Crystal & Space group & Functional & Estimated bandgap energy [eV] \\
\hline
hexagonal manganese niobium osmium silicide (Mn$_{3}$Nb$_{3}$OsSi$_{2}$) & P-62m & ML-r2SCAN & 0.00 \\